ML-r²SCAN gives a film of crystalline AlW on a-Al2O3, with 4.5 O/nm² at the interface (remark: a learned potential made the glass) a work of adhesion W_ad for rigid separation of 2.33 J/m^2. ML-HSE06 + SOC gives the junction between In0.125Al0.1875Ga0.6875As0.5Sb0.5 and AlxGa1−xSb (x = 0.1875), coherently strained to (001)-oriented InAs (remark: this method failed a lab check) a barrier height for electrons going from In0.125Al0.1875Ga0.6875As0.5Sb0.5 to Al0.1875Ga0.8125Sb of 0.44 eV. ML-HSE gives a Si_Al center in AlIn3P4 (P-43m, No. 215) (remark: further charges may be stable) an E(+/0) - E_VBM of 2.01 eV. ML-r²SCAN predicts that HfAlVFe3Co (Amm2) has a shear modulus of elasticity of 79 GPa. ML-r²SCAN gives O4Sr2Ta (P6/mmm, No. 191) a predicted energy gap of 0.00 eV. ML-r²SCAN predicts that amorphous boron titanium bismuth zirconium oxide (Ti/(B+Ti+Bi+Zr) = 0.34, Bi/(B+Ti+Bi+Zr) = 0.17, Zr/(B+Ti+Bi+Zr) = 0.05) (remark: a learned potential made the glass) has an ε(0) of 15.8. ML-r2SCAN+rVV10 with HSE06 band edges predicts that the orthorhombic In4Te3 (010)/tetragonal CuInSe2 (101) interface has a barrier height for holes going from In4Te3 to CuInSe2 of 0.64 eV. ML-r2SCAN and r2SCAN+rVV10 predicts that AgLi2Sb (Cmcm, No. 63) has a static dielectric constant of 20.1. ML-r²SCAN predicts that tellurium dissolved at low concentration in bcc Nb has an enthalpy of solution from the pure element of -0.65 eV. ML-r2SCAN with HSE06 band edges gives LaRh2/SiGe (110) (remark: this method failed a lab check) an n-SBH of 0.71 eV. ML-r²SCAN predicts that amorphous SiO2/HfO2 with an oxide layer of 75% Tc and 25% B (remark: a learned potential made the glass; this method failed a lab check; the HfO2 is largely crystalline) has a Vth change of -0.219 V. ML-HSE gives P2Pt6Sb (Cmcm, No. 63) a predicted energy gap of 0.00 eV.